Surrogate-model predictions

According to surrogate r2SCAN+rVV10, Fm-3m RbI(110) on Ima2 Ca2Ga2O5(010) has an ideal work of separation (W_sep) of 0.57 J m-2.

According to surrogate r2SCAN+rVV10, a LuNiSb(110)/NaBr(110) stack has an ideal work of separation (W_sep) of 1.03 J m-2.

According to surrogate r2SCAN+rVV10, P4/mmm FeNi(101) on R-3c Al2O3(0001) (remark: this method failed a lab check: work of separation) has an ideal work of separation (W_sep) of 2.11 J m-2.

According to surrogate r2SCAN+rVV10, Pnnm NiSb2(010) on R-3m KYS2(0001) (remark: this method failed a lab check: work of separation) has an ideal work of separation (W_sep) of 0.31 J m-2.

According to surrogate r2SCAN+rVV10, a Co2FeAl(110)/Pt(110) stack has an ideal work of separation (W_sep) of 4.89 J m-2.

According to surrogate r2SCAN+rVV10, a Li(110)/TiSi(210) stack has an ideal work of separation (W_sep) of 1.79 J m-2.

At the surrogate r2SCAN+rVV10 level, Pnma PtGe(101) on R-3m LiPb(11-20) shows an ideal work of separation (W_sep) of 1.67 J m-2.

At the surrogate r2SCAN+rVV10 level, a Ni3Ge(110)/AgScSe2(10-10) stack (remark: this method failed a lab check: work of separation) shows an ideal work of separation (W_sep) of 2.26 J m-2.